ML-HSE06 + SOC gives the Ge/ZnCdSe (93.75% Zn) heterojunction on GaAs(001) (remark: this method failed a lab check) a CBO (second layer − the first layer) of 0.03 eV. ML-DFT (r2SCAN) gives CaNdH2ClO3 (Fdd2) an electronic contribution to the dielectric constant of 3.26. ML-r2SCAN with hybrid band edges predicts that a La0.7Zr0.3O1.65/GaN stack (remark: a learned potential made the glass; this method failed a lab check) has a ΔE_c (insulator relative to the semiconductor) of 1.75 eV. ML-r2SCAN+U and HSE06 predicts that ZnNiSb2O5 (P-1) has a static ε_r of 11.6. ML-r2SCAN with HSE06 band edges predicts that zirconium on the yttrium site in SrY2O4 (strontium yttrate) (Cmcm) (remark: further charges may be stable) has an ε(0/-1) − E_v of 4.77 eV. ML-r2SCAN+rVV10 predicts that a TaB(010) [Cmcm]/CdSe(111)A [F-43m] junction (remark: this method failed a lab check) has a work of separation per unit area of 2.57 J m⁻². ML-hybrid DFT (HSE06) predicts that the (011) surface of C18H10ClN3O3 (P-1) (from the bulk band edges) has a valence band maximum below the vacuum level of 6.17 eV. an ML model of a dielectric-dependent hybrid + SOC gives the NaNb0.25Sb0.75O3/La0.5Y0.5Al0.25Sc0.75O3 heterojunction on NaNbO3(001) (remark: this method failed a lab check) a VBO (first layer − the second layer) of -0.79 eV. ML-r2SCAN+rVV10 gives an Y5Ge3(10-10) [P63/mcm]/MgPd(100) [Pm-3m] junction (remark: this method failed a lab check) a work of separation per unit area of 3.30 J m⁻². ML-r2SCAN+rVV10 gives C19H13BrSe3S (P-1) a heat of formation of 0.07 eV atom⁻¹. ML-DFT (r2SCAN) gives the (101) surface of NaMoCo2 (Pbca) a work function φ of 2.90 eV. ML-DFT (r2SCAN) predicts that the (30-32) surface of ScSnTaO6 (P321) has an E_surf of 1.39 J m⁻². ML-r2SCAN+rVV10 with HSE06 band edges gives I-42m Cu2CdSiTe4(110) on Pm-3m SrTiO3(100) a VBO (film − the substrate) of 2.36 eV. ML-r2SCAN+rVV10 with HSE06 band edges predicts that Sb(0001) bonded to zircon-structured ZrSiO4(100) has a Schottky barrier to the conduction band of 2.04 eV. ML-DFT (PBEsol) predicts that ThNbSi3 (P63/mmc) has a K_0 of 142 GPa. ML-DFT (r2SCAN) gives melt-quenched amorphous Ni–Fe–N (23 at.% Ni, 11 at.% Fe and 66 at.% N) (remark: a learned potential made the glass; the modulus is about 15% above a fully relaxed glass's) a modulus of elasticity in tension of 79 GPa. ML-DFT (r2SCAN) predicts that the (112) surface of HfAl (Cmcm) has an E_surf of 1.99 J m⁻². ML-r2SCAN+rVV10 predicts that the (001) surface of SrSb2 (P21/c) (from the bulk band edges) has a valence band maximum below the vacuum level of 3.65 eV. ML-r2SCAN+rVV10 with HSE06 band edges predicts that interstitial nitrogen in HfNI (hafnium nitride iodide) (P4/nmm) (remark: further charges may be stable) has an ε(+1/0) − E_v of 0.47 eV. ML-DFT (r2SCAN) gives Sr2RhPtZn (Imm2) a heat of formation of -0.64 eV atom⁻¹. ML-DFT (r2SCAN) predicts that Ca4Mn10Nb3N14 (R-3m) has an electrical resistivity at 300 K of 110 μΩ·cm. ML-DFT (r2SCAN) predicts that the (010) surface of Na2Al2Te3S (P1) has an E_surf of 0.31 J m⁻². ML-r2SCAN+rVV10 predicts that Pd(111) bonded to C-terminated antiperovskite-structured Ti3AlC(001) (remark: this method failed a lab check) has an interface separation energy of 4.39 J m⁻². ML-r2SCAN+U, with HSE06's ε∞ gives TmMn3VSeO10 (Ima2) a static ε_r of 14.3.